Machine-learning estimates, not calculations

At the ML-r²SCAN+rVV10 level, YB₆(110) with a hexagonal C(0001) overlayer shows a work of interfacial separation of 0.59 J/m².

According to ML-r²SCAN+rVV10, ZnSnF₆(011̄2) with a TiH₂(101) overlayer (remark: this method failed a lab check: work of separation) has a work of interfacial separation of 0.84 J/m².